Estimates, from a fitted model

# ML-estimated modulus of compression [gigapascals]; ML-estimated melting point [K]
HPt: 210, 1000
AlS (aluminum monosulfide): 32, 1400
SrDy$_2$Fe$_2$O$_7$: 160, 2000
Ta$_2$Zn: 180, 2000
HBrO: 11, 270
NdCrH6O6: 67, 910
SnCu2S2 (Pna21): 55, 1000
Tb$_2$Os$_4$O$_{11}$: 180, 1900
Mg$_4$GeN$_4$: 130, 1800
Sm$_2$Te$_{3.96}$S$_{0.04}$O$_{11}$: 60, 1300
Rb3SnBr7: 11, 720
CsEu$_3$In$_6$: 28, 1100
Co3Sn2Tb: 130, 1500
Tl2Ga4Te7: 23, 940
Mg0.25Ca0.75Cr2O4: 190, 2300
Mn$_{0.1}$Fe$_{0.9}$: 140, 1600